compound  space group  system  theory  remark  result
Ir  P6_3/mmc  dilute indium substitutional  ML-r2SCAN+rVV10  -  ΔH_sol (elemental solute reference) 0.46 eV
Au4RbSn4 (0 0 1)  P4_2/nmc  -  ML-DFT (r2SCAN)  -  E_vac − E_F 2.52 eV
Se3Si2 (01-111)  R-3m  -  ML-r2SCAN+rVV10  -  E_vac − E_F 4.95 eV
P63/mmc Na3Sb(0001) on P-3m1 SnSe2(0001)  -  -  ML-r2SCAN+rVV10 with HSE06 band edges  -  VBO (Na3Sb relative to SnSe2) 0.95 eV
Bi6HfO16P2 (1 0 -1)  C2  from the bulk band edges  ML-DFT (r2SCAN)  -  E_vac − E_VBM 5.96 eV
AlPSn2  Imma  Al_Sn + Sn_Al antisite pair, charge: 0  ML-DFT (r2SCAN)  -  total energy change on exchanging the positions of two nearby atoms 0.66 eV
TiSi2(010) (Fddd)/cubic LaAlO3(110) interface  -  -  ML-r2SCAN+rVV10  this method failed a lab check  work of separation 1.57 J/m²
a-Sr0.47Ta0.3La0.23O1.565  -  -  ML-DFT (r2SCAN)  a learned potential made the glass  formation energy per atom (ΔE_f) -3.21 eV atom⁻¹